Estimates for ideal, clean interfaces

| Crystal | Theory | Remark | Result |
|---|---|---|---|
| PdCoO2(0001) on a Nb2O5(100) substrate | estimated r²SCAN+rVV10 | this method failed a lab check: work of separation | work per unit area to separate the interface into two free surfaces 2.35 J/m² |
| ScNiSb(110) on a HfSe3(001) substrate | estimated r²SCAN+rVV10 | - | work per unit area to separate the interface into two free surfaces 1.07 J/m² |
| TiRe(100) on a K(111) substrate | estimated r²SCAN+rVV10 | - | work per unit area to separate the interface into two free surfaces 1.32 J/m² |
| P4/mmm MnIr(112) on Fm-3m Ir(100) | estimated r²SCAN+rVV10 | - | work per unit area to separate the interface into two free surfaces 5.09 J/m² |
| NbB(001) on a CaBr2(110) substrate | estimated r²SCAN+rVV10 | this method failed a lab check: work of separation | work per unit area to separate the interface into two free surfaces 0.75 J/m² |
| Ag2BaSnS4(100) on a KYS2(0001) substrate | estimated r²SCAN+rVV10 | - | work per unit area to separate the interface into two free surfaces 0.24 J/m² |
| BaMg2Sb2(10-11) on a BaSiF6(11-20) substrate | estimated r²SCAN+rVV10 | - | work per unit area to separate the interface into two free surfaces 0.37 J/m² |
| RbLaSe2(10-14) on a cubic ZnS(110) substrate | estimated r²SCAN+rVV10 | - | work per unit area to separate the interface into two free surfaces 0.39 J/m² |
| cubic CdS(100) on a Sc2O2S(0001) substrate | estimated r²SCAN+rVV10 | - | work per unit area to separate the interface into two free surfaces 0.43 J/m² |
| Au(001) on MgSiN2(100) (β-NaFeO2 structure) | estimated r²SCAN+rVV10 | this method failed its lab check | reversible work per unit area to separate the interface into two free surfaces 1.54 J/m² |
| Hf(0001) on Si-ended Ti3SiC2(0001) (312 MAX structure) | estimated r²SCAN+rVV10 | this method has passed no lab check, and failed one on pairs that react | reversible work per unit area to separate the interface into two free surfaces 4.42 J/m² |
| Fm-3m Ni(110) on I-42m Cu2CdGeTe4(001) | estimated r²SCAN+rVV10 | this method failed a lab check: work of separation | work per unit area to separate the interface into two free surfaces 1.91 J/m² |
| Sb(0001)/B2O3(01−11) (trigonal boria structure) | estimated r²SCAN+rVV10 | this method failed a lab check: a work of adhesion's change between two substrates | reversible work per unit area to separate the interface into two free surfaces 0.19 J/m² |
| HfSiS(001) on a LaRh(010) substrate | estimated r²SCAN+rVV10 | - | work per unit area to separate the interface into two free surfaces 1.17 J/m² |
| P6/mmm TaB2(10-12) on I-42d CdGeAs2(101) | estimated r²SCAN+rVV10 | this method failed a lab check: work of separation | work per unit area to separate the interface into two free surfaces 2.02 J/m² |
| Fd-3m LaNi2(100) on P-31m CaSb2O6(10-12) | estimated r²SCAN+rVV10 | this method failed a lab check: work of separation | work per unit area to separate the interface into two free surfaces 3.86 J/m² |
| TiAl3(001) on a TiAlN2(001) [rock salt (100)] substrate | estimated r²SCAN+rVV10 | - | work per unit area to separate the interface into two free surfaces 2.45 J/m² |
| NaCl(100) on an Ag3PO4(100) substrate | estimated r²SCAN+rVV10 | - | work per unit area to separate the interface into two free surfaces 0.53 J/m² |
| NbIr3(100) on an YGe3(010) substrate | estimated r²SCAN+rVV10 | - | work per unit area to separate the interface into two free surfaces 5.14 J/m² |
| Pd2Si(0001) on a ZrB2(0001) substrate | estimated r²SCAN+rVV10 | - | work per unit area to separate the interface into two free surfaces 4.62 J/m² |
| C2/m Pt3Si(10-1) on R-3m RbLaO2(10-14) | estimated r²SCAN+rVV10 | this method failed a lab check: work of separation | work per unit area to separate the interface into two free surfaces 1.64 J/m² |
| ZrTe3(10-1) on a NiS(02-21) substrate | estimated r²SCAN+rVV10 | - | work per unit area to separate the interface into two free surfaces 0.65 J/m² |
| P-421c Pd4S(110) on P-3m1 Er2O2Se(01-11) | estimated r²SCAN+rVV10 | this method failed a lab check: work of separation | work per unit area to separate the interface into two free surfaces 1.45 J/m² |
| YH2(111) on a K2Se(111) substrate | estimated r²SCAN+rVV10 | this method failed a lab check: work of separation | work per unit area to separate the interface into two free surfaces 0.24 J/m² |